Within ML-r²SCAN, Sc4PdAl2Nb in R-3m, No. 166 is found to have a modulus of rigidity (G) of 41.4 GPa.